Predictions of a model fitted to DFT for materials that may not exist (not first-principles results).

[ML-r²SCAN] Sr2Au2Si2B (space group C2/m): average interband contribution to Im(ε) in the 800–2500 nm range = 18.8